Approximate values: calculated results with some random noise added.

We report the approximate r2SCAN E_seg (relative to bulk GaSb) for phosphorus substituted for antimony at the interface of InAs grown on GaSb(001) (0.66×10¹⁴ per cm²) as -0.16 eV.
For the E_seg (relative to bulk Si₀.₇₅Ge₀.₂₅) for the Si₀.₇₅Ge₀.₂₅/Si(110) interface containing O interstitials (1.19×10¹⁴ per cm²) (remark: the alloy is an ordered stand-in), the approximate r2SCAN value is about -0.03 eV.
Applied to Si in place of Al, Ga or In at the interface of In0.5Al0.5P on In0.5Ga0.5P(001) (1.55×10¹⁴ per cm²), approximate r2SCAN gives the E_seg (relative to bulk In₀.₅Al₀.₅P) as -0.2 eV.
[approximate r2SCAN] The E_seg (relative to bulk Si₀.₅Ge₀.₅) for Pb in place of Ge or Si at the interface of Si0.5Ge0.5 on Si(111) (1.95×10¹⁴ per cm²) (remark: the alloy is an ordered stand-in) is -0.11 eV.
